A fitted model's guesses (not calculations)

ML-r2SCAN predicts that Sc₆Ag₉Ge₆Au [P3̄m1, No. 164] has an absorptance averaged over the solar spectrum in the opaque limit of 45 %. ML-r2SCAN predicts that Y₆Ti₅Al [Immm, No. 71] has an absorptance averaged over the solar spectrum in the opaque limit of 45 %. ML-r2SCAN predicts that SrMgZn2GaAu [P-3m1] has an absorptance averaged over the solar spectrum in the opaque limit of 35 %. ML-r2SCAN predicts that Ti₅Se [Cmmm, No. 65] has an absorptance averaged over the solar spectrum in the opaque limit of 43 %. ML-r2SCAN predicts that CaNiCuSi [R3m, No. 160] has an absorptance averaged over the solar spectrum in the opaque limit of 39 %. ML-r2SCAN predicts that Ag₈AlGe₂ [C2/m, No. 12] has an absorptance averaged over the solar spectrum in the opaque limit of 26 %. ML-r2SCAN gives Ce₃PaO₂ [I4/mmm, No. 139] an absorptance averaged over the solar spectrum in the opaque limit of 36 %. ML-r2SCAN predicts that BaPdGeSi₂ [I4mm, No. 107] has an absorptance averaged over the solar spectrum in the opaque limit of 41 %. ML-r2SCAN predicts that SrMnCuGe2 [I-4m2] has an absorptance averaged over the solar spectrum in the opaque limit of 53 %. ML-r2SCAN gives Hf2Sc3Zn10Si8 [P-62m] an absorptance averaged over the solar spectrum in the opaque limit of 45 %. ML-r2SCAN predicts that SrMg₂IrZn [Cmcm, No. 63] has an absorptance averaged over the solar spectrum in the opaque limit of 41 %. ML-r2SCAN predicts that SrY₄Pd₄ [I4/m, No. 87] has an absorptance averaged over the solar spectrum in the opaque limit of 42 %. ML-r2SCAN gives VIr2Zn [I4/mmm] an absorptance averaged over the solar spectrum in the opaque limit of 39 %. ML-r2SCAN predicts that IrAlTi₆ [P4/mmm, No. 123] has an absorptance averaged over the solar spectrum in the opaque limit of 41 %. ML-r2SCAN+rVV10 gives ordered TiTe₁.₅Se₀.₅ [C2/m, No. 12] an absorptance averaged over the solar spectrum in the opaque limit of 56 %. ML-r2SCAN predicts that Ag5CuF8 [R3m] has an absorptance averaged over the solar spectrum in the opaque limit of 83 %.